crystal, symmetry, theory, result
RbAcW2O8, P-1, ML-r²SCAN, elastic tensor component C66 32 GPa
hexagonal Ti₄CSb₂P, P6₃mc, ML-r²SCAN, min. plasma freq. 2.8 eV
Y3Pd2Ga9, Immm, ML-r²SCAN, total DOS at the Fermi energy 0.24 per eV per atom
tetragonal CaTiAu₄, P4/mmm, ML-r²SCAN, elastic tensor component C11 132 GPa